Sr5Ti3CoFe7O24 in P1 | ML-r2SCAN+U | volume: 11.8 Å³ per atom
CsKAgSb in P-1 | ML-HSE06 | volume: 39.1 Å³ per atom